Rough figures, taken from calculations and perturbed at random.

The approximate DFT-r2SCAN functional places the migration energy along [1 0 0] for Zr diffusing interstitially in monoclinic hafnia (charge state +4) at 2.48 eV.
For Ga diffusing interstitially in wurtzite beryllia (charge state +1), we find the approximate DFT-HSE06 migration energy in the (0 0 1) plane to be 1.52 eV.
The entry for the complex formed by Cd incorporated on the In sublattice and Mg incorporated on the In sublattice in zinc blende indium(III) phosphide (remark: the host may rearrange around Cd_In–Mg_In(0)) records the approximate DFT-HSE06 binding energy Eb (neutral defects, positive = bound) as about 0.64 eV.
For reference, the approximate DFT-r2SCAN binding energy Eb ((F_O–Va_Hf)^1- formed from F_O^1+ + Va_Hf^2-, positive = bound) for the complex formed by F incorporated on the O sublattice and a vacant Hf site in o-hafnia (Pca21) (remark: F_O–v_Hf can rearrange into a lower defect; v_Hf can rearrange into a lower defect) is 1.27 eV.
The hole injection barrier for PtSi on top of Si(111), with Ag segregated at the interface (remark: this method failed its lab check), according to approximate r2SCAN with HSE06 band edges, is about 0.1 eV.
Within approximate PBE0, the binding energy Eb ((Mg_Ga–Zn_Ga)^2- formed from Mg_Ga^1- + Zn_Ga^1-, positive = bound) for the complex formed by Mg incorporated on the Ga sublattice and Zn incorporated on the Ga sublattice in beta-gallium(III) oxide (C2/m) comes to -0.3 eV.
According to approximate HSE06+SOC, the ΔEv (Ge relative to Si0.53125Ge0.34375Sn0.125) for Ge/Si0.53125Ge0.34375Sn0.125 on Ge(110) equals 0.4 eV.
Our approximate DFT-r2SCAN estimate of the binding energy Eb ((Hf_Al–Va_Al)^2- formed from Hf_Al^1+ + Va_Al^3-, positive = bound) for the complex formed by Hf incorporated on the Al sublattice and a vacant Al site in rhombohedral LAO (R-3c) is about -0.2 eV.
With the approximate DFT-r2SCAN functional, the E_seg,min for O in the Pd matrix (T = 750 K) works out to about -0.84 eV.
The approximate DFT-r2SCAN energy to transfer the dopant from the Si0.5Ge0.5 interior to the interface for the Si0.5Ge0.5/Ge(001) heterojunction with F incorporated interstitially at the interface (0.78×10¹⁴ cm⁻²) (remark: the alloy is an ordered stand-in) is -0.05 eV.
In the approximate r2SCAN+rVV10 with HSE06 band edges description of R-3m NaHF2(01-12) on P21/c SrBiO3(010), the ΔEv (NaHF2 relative to SrBiO3) is -4.6 eV.
The approximate DFT-HSE06 value of the binding energy Eb (neutral defects, positive = bound) for the complex formed by In incorporated on the Ga sublattice and Zn incorporated on the Ga sublattice in wurtzite gallium(III) nitride (P63mc) is about 0.6 eV.
Here the binding energy Eb (neutral defects, positive = bound) for the complex formed by Si incorporated on the In sublattice and a vacant As site in CuAu-type In0.5Ga0.5As (alloy with ordered site occupancy) (remark: the host may rearrange around Si_In–v_As(0)) is given by approximate DFT-HSE06 as about -0.36 eV.
Method: approximate dielectric-dependent hybrid+SOC; property: ΔEv (Ba0.5Pb0.5HfO3 relative to BaZrO3); structure: the junction between Pb0.5Ba0.5HfO3 and BaZrO3, pseudomorphic on BaZrO3(001); value: 0.6 eV.
As for Sc in hcp Co at 850 K, the E_seg,min with approximate DFT-r2SCAN comes out at -0.5 eV.
Property: interfacial segregation energy (Ge bulk reference); system: Cu as an interstitial at the interface of Si0.5Ge0.5 on Ge(001) (1.55×10¹⁴ per cm²) (remark: another sort of site lies lower; the alloy is an ordered stand-in); approximate DFT-r2SCAN value: about -0.4 eV.
With exchange and correlation described by approximate r2SCAN+rVV10 with HSE06 band edges, the ΔEc (SrCaSi relative to Sr3V2O8) for SrCaSi(001) [Pnma] on top of Sr3V2O8(0001) [R-3m] is 0.28 eV.
